According to ML-r2SCAN meta-GGA, LuRu on amorphous SiO2 (remark: a learned potential made the glass; this method failed a lab check) has an effective work function of 3.43 eV. According to ML-r2SCAN meta-GGA, a neutral zirconium vacancy in Hf₄Ta₄Zr [I4/m, No. 87] (zirconium-rich environment) has an energy of formation of 2.72 eV. At the ML-r2SCAN meta-GGA level, a neutral Rh vacancy in MnFeRh2 [Fm-3m] (Rh-rich) shows an energy of formation of 2.00 eV. At the ML-r²SCAN+rVV10 level, CoSn₂(101) (I4/mcm) on a Hf₅Al₃N(10-10) (P6₃/mcm) substrate (remark: this method failed a lab check) shows a work of separation W_sep of 2.51 J/m2. At the ML-r2SCAN meta-GGA level, SiTi₃ [Fm-3m, No. 225] shows a formation enthalpy of -0.37 eV atom⁻¹. According to ML-r2SCAN meta-GGA, Pd₉TaY₂ [P4/mmm, No. 123] has a predicted VBM–CBM gap of 0.00 eV. At the ML-r2SCAN meta-GGA level, a TiRu/In₂AsP(001) stack shows an interface energy per unit area of 0.68 J/m2. At the ML-r²SCAN+rVV10 level, AuClF [P-1, No. 2] shows a shear modulus of elasticity of 9.6 GPa. At the ML-r2SCAN meta-GGA level, Ga₃O₁₄SbSi₂Sr₃ [P321, No. 150] shows an average linear thermal expansivity at T = 300 K of 6.7 ppm/K. According to ML-r²SCAN with HSE06's shift, amorphous In40Zn38Sn15W7 oxide (remark: a learned potential made the glass; this method failed a lab check) has a predicted Tauc gap of 2.57 eV. At the ML-HSE06 hybrid DFT level, a lithium interstitial in La₄O₃₆P₃V₉ [C2/m, No. 12] (remark: further charges may be stable) shows a charge-state transition level (0/+1) referenced to the VBM of 2.86 eV. According to ML-r²SCAN+rVV10 with HSE06 band edges, Cu(111) on YTaO4(010) (M′-fergusonite structure) has an electron Schottky barrier of 1.19 eV. According to ML-r²SCAN+rVV10, BaCd₂O₈P₂ [R-3, No. 148] has a shear modulus of elasticity of 37.4 GPa. According to ML-r²SCAN+rVV10, amorphous 67SiO₂·14ZnO·12CaO·7ZrO₂ (remark: a learned potential made the glass) has a ΔEf of -2.93 eV atom⁻¹. At the ML-r²SCAN+rVV10 level, Nb₄N₅(100) (I4/m) on a VN(100) (Fm-3m) substrate (remark: this method failed a lab check) shows a work of separation W_sep of 2.13 J/m2. At the ML-r²SCAN+rVV10 level, HgPb4 [R-3m] shows a predicted VBM–CBM gap of 0.00 eV. At the ML-r2SCAN meta-GGA level, Ge₃La₅N [P-1, No. 2] shows a B0 of 55 GPa. According to ML-r²SCAN+rVV10, Ta₇₂As₂₈ amorphous alloy (remark: a learned potential made the glass) has a dens. of 14.00 g/cm³. At the ML-DD-RSH-CAM level, fluorine on the selenium site in MgSe [P6₃mc, No. 186] (remark: further charges may be stable) shows a charge-state transition level (-1/0) referenced to the VBM of 3.89 eV. At the ML-r²SCAN+rVV10 level, C8H6N3NaO2 [C2/c] shows a hole effective mass of 8.6 mₑ. According to ML-r2SCAN meta-GGA, CeFeSb₂ [P4/nmm, No. 129] has a plasma frequency of 2.94 eV. At the ML-HSE06 hybrid DFT level, a-Ga₂₃Sb₂₆S₅₁ (remark: a learned potential made the glass) shows a predicted bandgap energy with band tails omitted of 2.02 eV. At the ML-r2SCAN meta-GGA level, Ga₂HfO₅ [C2/c, No. 15] shows a predicted VBM–CBM gap of 3.96 eV. According to ML-r2SCAN meta-GGA, the (11-1) facet of Al₇Co₂Cu₂ [C2/m, No. 12] has a r²SCAN ΔE_ads(Cl) of -1.83 eV. According to ML-r²SCAN+rVV10, a-Mg₆₆Te₁₆Se₁₈ (remark: a learned potential made the glass) has a ΔEf of -0.68 eV atom⁻¹. According to ML-r²SCAN+rVV10, Ca(111) on top of TaN(001) (rock salt structure) (remark: this method failed a lab check) has a work of separation W_sep of 1.69 J/m2. At the ML-r²SCAN+rVV10 level, the (001) facet of K₂Se₄Zn₃ [P-4m2, No. 115] (from the bulk band edges) shows an E_vac − E_VBM of 2.50 eV. According to ML-r²SCAN with HSE06 band edges, an YTe/AlGaN₂(10-10) stack (remark: this method failed a lab check) has an electron Schottky barrier of 1.47 eV. According to ML-r²SCAN+rVV10, Ge₂Se₂SnTe [Cmc2₁, No. 36] (remark: without LO-TO splitting) has an ω_max(Γ) of 220 1/cm. According to ML-r²SCAN+rVV10, the (110) facet of Ag₃O₄ [Fd-3m, No. 227] has an electron work function of 6.04 eV. According to ML-HSE06 hybrid DFT, TaO(CO3)(OH) [P21] has a predicted VBM–CBM gap of 5.01 eV. At the ML-DFT (PBEsol) level, CaH₁₀Nb₂Ru₂Sr [Fm-3m, No. 225] shows an electron-phonon resistivity at 300 K of 41.2 μΩ·cm.